Estimated by a model fitted to DFT

| Formula | Symmetry | System | Theory | Remark | Result |
|---|---|---|---|---|---|
| sinoite (Si2N2O) | - | nearest-neighbor Fe_{Si}–F_{i} pair | ML-estimated DFT-HSE06 | shallow levels aren't counted | (-/2-) defect level above the top of the valence band 2.51 eV |
| 4H-SiC | #186 | nearest-neighbor In_{Si}–P_{C} pair | ML-DFT-HSE06 | - | binding energy of the complex (isolated defects minus complex) for neutral pair from neutral constituents 3.17 eV |